Task: estimate the ML-r2SCAN result for KNd₅Se₈ in I4̄.
Answer: electronic permittivity by r2SCAN 7.87

Q: What does ML-r2SCAN give for F₃GaNa₂O₄S in P2/c?
A: The electronic permittivity is 2.21.

Task: estimate the ML-r2SCAN+U result for BeNiO3 in C2/m.
Answer: electronic permittivity 7.88

Task: estimate the ML-HSE06, on the structure from r2SCAN+U result for Co₁₅O₁₆ in P1.
Answer: electronic permittivity 5.58

Q: What does ML-HSE06 give for RaNb2Ga6O15 in C2?
A: The electronic permittivity is 3.53.

Task: estimate the ML-r2SCAN result for LaYAs3P3O12 in P-1.
Answer: electronic permittivity 3.25

Q: What does ML-r2SCANh give for HO₃V in P4̄3m?
A: The electronic permittivity is 3.46.

Q: What does ML-HSE06 give for silver aluminum sulfide in Pna2₁?
A: The electronic permittivity is 5.00.

Q: What does ML-r2SCAN give for Ca₂CdS₂Te in Cmc2₁?
A: The electronic permittivity by r2SCAN is 4.69.

Task: estimate the ML-r2SCAN result for AlO₆ScW in P3̄1c.
Answer: electronic permittivity 4.75

Q: What does ML-HSE06 give for MgV2Br6 in C2/m?
A: The electronic permittivity is 3.50.

Q: What does ML-HSE06 give for FGa₃O₅ in P1̄?
A: The electronic permittivity is 3.38.

Q: What does ML-r2SCANh give for In₃O₆Sc in R3̄?
A: The electronic permittivity is 3.99.

Task: estimate the ML-r2SCAN result for AgFMgS in P4/nmm.
Answer: electronic permittivity 4.94

Q: What does ML-r2SCAN give for copper stannate in Cc?
A: The electronic permittivity is 5.43.

Task: estimate the ML-HSE06 result for Nb₃O₆Th in R3̄.
Answer: electronic permittivity 6.38